Estimates for ideal, clean interfaces

aluminum (111) (Fm-3m)/thallium indium ditelluride (100) (I4/mcm) interface; ML-predicted r²SCAN+rVV10 (remark: this method failed a lab check: work of separation); work of separation (WoS): 0.38 J m-2
hafnium (10-11) (P63/mmc)/actinium (110) (Fm-3m) interface; ML-predicted r²SCAN+rVV10; work of separation (WoS): 2.19 J m-2
Cu3Au (111) on a Ti-terminated calcium titanate (010) substrate; ML-predicted r²SCAN+rVV10 (remark: this method failed a lab check: a work of adhesion's change between two substrates); interfacial cleavage energy: 0.99 J m-2
aluminum (110) (Fm-3m)/zinc tin phosphide (110) (I-42d) interface; ML-predicted r²SCAN+rVV10 (remark: this method failed a lab check: work of separation); work of separation (WoS): 1.36 J m-2
Cu2SiS3 (010) (Cc)/cesium hexachlorostannate (110) (Fm-3m) interface; ML-predicted r²SCAN+rVV10; work of separation (WoS): 0.37 J m-2
HfMo2 (100) (Fd-3m)/lithium (100) (Im-3m) interface; ML-predicted r²SCAN+rVV10; work of separation (WoS): 2.24 J m-2
Cr5B3 (001) (I4/mcm)/scandium monosulfide (100) (Fm-3m) interface; ML-predicted r²SCAN+rVV10; work of separation (WoS): 3.1 J m-2
Nb3Au (111) (Pm-3n)/pentatitanium trisilicide (0001) (P63/mcm) interface; ML-predicted r²SCAN+rVV10; work of separation (WoS): 4.45 J m-2